- Rb4Ba2Al2In3Sn9 (C2), Ba vacancy: ML-DD-RSH-CAM (remark: further charges may be stable) (+1/0) charge transition level above the VBM 0.1 eV
- Ga$_2$WN$_4$ (R$\bar{3}$), O$_\text{N}$ center: ML-HSE (remark: further charges may be stable) (+1/0) charge transition level above the VBM 3.1 eV
- KNaLaNbO$_5$ (P4/nmm), Pm$_\text{Na}$ center: ML-DD-RSH-CAM (remark: further charges may be stable; 4f levels left out) (+1/0) charge transition level above the VBM 6.1 eV
- Cu$_4$SnP$_{10}$ (R3m), B$_\text{i}$ center: ML-r2SCAN with HSE06 band edges (remark: further charges may be stable) (+1/0) charge transition level above the VBM 0.8 eV
- SrMgGe (Pnma), V$_\text{Ge}$ center: ML-r2SCAN with HSE06 band edges (remark: further charges may be stable) (+1/0) charge transition level above the VBM 0.3 eV
- Hf7ZrO16 (P1), Nb on Zr's site: ML-HSE (remark: further charges may be stable) (+1/0) charge transition level above the VBM 3.6 eV
- CaMg2Bi2 (P-3m1), Te on Bi's site: ML-r2SCAN+rVV10 with HSE06 band edges (remark: further charges may be stable) (+1/0) charge transition level above the VBM 1.1 eV
- BVO$_4$ (I4$_1$/a), O$_\text{i}$ center: ML-r2SCAN with HSE06 band edges (remark: further charges may be stable) (+1/0) charge transition level above the VBM 1.5 eV
- Zn$_3$V$_2$O$_8$ (R$\bar{3}$m), vanadium-on-zinc antisite: ML-HSE (remark: further charges may be stable) (+1/0) charge transition level above the VBM 3.1 eV
- KCuAs$_2$S$_4$ (I$\bar{4}$2m), As$_\text{Cu}$ center: ML-r2SCAN with HSE06 band edges (remark: further charges may be stable) (+1/0) charge transition level above the VBM 0.9 eV
- KTaS$_5$ (P2$_1$/c), N$_\text{S}$ center: ML-HSE (remark: further charges may be stable) (+1/0) charge transition level above the VBM 0.5 eV
- Ca$_3$SnO (Pm$\bar{3}$m), H$_\text{O}$ center: ML-HSE (remark: further charges may be stable) (+1/0) charge transition level above the VBM 0.1 eV
- Sc$_2$Se$_3$O$_{12}$ (Pbcn), V$_\text{O}$ center: ML-DD-RSH-CAM (remark: further charges may be stable) (+1/0) charge transition level above the VBM 3.4 eV
- Ba6P2S3 (C2/m), P vacancy: ML-HSE (remark: further charges may be stable) (+1/0) charge transition level above the VBM 1.6 eV
- MgHgSn$_2$As$_4$ (I$\bar{4}$), Al$_\text{Mg}$ center: ML-r2SCAN+rVV10 with HSE06 band edges (remark: further charges may be stable) (+1/0) charge transition level above the VBM 0.4 eV
- ordered BaSe$_{0.8}$S$_{0.2}$ (Immm), I$_\text{Se}$ center: ML-r2SCAN+rVV10 with HSE06 band edges (remark: further charges may be stable) (+1/0) charge transition level above the VBM 2.8 eV
- WSeS (P$\bar{6}$m2), H$_\text{i}$ center: ML-DD-RSH-CAM (remark: further charges may be stable) (+1/0) charge transition level above the VBM 1.1 eV
- ZrSe$_3$ (P2$_1$/m), Sb$_\text{Se}$ center: ML-DD-RSH-CAM (remark: further charges may be stable) (+1/0) charge transition level above the VBM 0.4 eV
- Al$_2$H$_3$F$_3$ (P1), V$_\text{F}$ center: ML-HSE (remark: further charges may be stable) (+1/0) charge transition level above the VBM 4.3 eV
- ZnIn$_2$SnN$_4$ (I$\bar{4}$2m), V$_\text{N}$ center: ML-r2SCAN with HSE06 band edges (remark: further charges may be stable) (+1/0) charge transition level above the VBM 0.8 eV
- LiBeN (P2$_1$/c), C$_\text{N}$ center: ML-r2SCAN with HSE06 band edges (remark: further charges may be stable) (+1/0) charge transition level above the VBM 0.7 eV
- Bi$_2$AsS$_2$ (C2/m), Cl$_\text{S}$ center: ML-r2SCAN+rVV10 with HSE06 band edges (remark: further charges may be stable) (+1/0) charge transition level above the VBM 0.6 eV
- Ga$_4$TiO$_8$ (C2/m), Nb$_\text{Ti}$ center: ML-r2SCAN with HSE06 band edges (remark: further charges may be stable) (+1/0) charge transition level above the VBM 3.5 eV
- SrBi2O4 (C2/m), interstitial Sr: ML-HSE (remark: further charges may be stable) (+1/0) charge transition level above the VBM 3.5 eV